These calculated values have been blurred a little, so none is exact

Formula	Case	Functional	Remark	Binding energy (positive if they attract) (Ba_Hf(0) + Ca_Hf(-2) → Ba_Hf–Ca_Hf(-2)) [eV]
monoclinic HfO<sub>2</sub>	pair made of a substitutional barium impurity at the hafnium site and a substitutional calcium impurity at the hafnium site (Ba<sub>Hf</sub>–Ca<sub>Hf</sub>)	approximate HSE06 hybrid DFT	the host may rearrange around Ba_Hf–Ca_Hf(-2); the host may rearrange around Ba_Hf(0)	0.78